Surrogate-model predictions

| Formula | Functional | Remark | Work of separation [J m⁻²] |
|---|---|---|---|
| MgB4(100) [Pnma]/SrMg2As2(0001) [P-3m1] junction | estimated r2SCAN+rVV10 | - | 1.2 |
| Pm-3m FeCo(110) on P6/mmm TaB2(0001) | estimated r2SCAN+rVV10 | - | 5.4 |
| P-3m1 PtSe2(0001) on Cmcm YGe3(010) | estimated r2SCAN+rVV10 | - | 1.8 |
| I41/amd YSi2(101) on P4/nmm BiOBr(001) | estimated r2SCAN+rVV10 | this method failed a lab check: work of separation | 0.7 |
| Ba2ZnN2(101) [I4/mmm]/Ge(111) [Fd-3m] junction | estimated r2SCAN+rVV10 | - | 0.7 |
| BaAg2(011) [Imma]/Mo(110) [Im-3m] junction | estimated r2SCAN+rVV10 | - | 1.9 |
| Cmcm ZrGe2(010) on Pnma Co2Si(001) | estimated r2SCAN+rVV10 | - | 3.8 |
| TaMoN(001) [P4/nmm]/PtGe2(110) [Pnnm] junction | estimated r2SCAN+rVV10 | - | 1.4 |